# Approximate values from a learned model for real and hypothetical materials

triclinic C9H6O7Sr (P-1) was studied in ML-PBE0, of the electrons alone, at long wavelengths, where its optical anisotropy Δn equals 0.287.